Task: estimate the ML-r²SCAN result for Ca2ZnPN [P2_1/m, no. 11].
Answer: bulk modulus B 69 GPa

Task: estimate the ML-r²SCAN result for Y2CdO4 [Fd-3m].
Answer: bulk modulus B 131 GPa

Task: estimate the ML-r²SCAN result for Mg4Zn4Te5S3 [I-4m2, no. 119].
Answer: bulk modulus B 49.4 GPa

Task: estimate the ML-r²SCAN result for V3Cu4Re4Pt4Rh3W6 [C2/m, no. 12].
Answer: bulk modulus B 284 GPa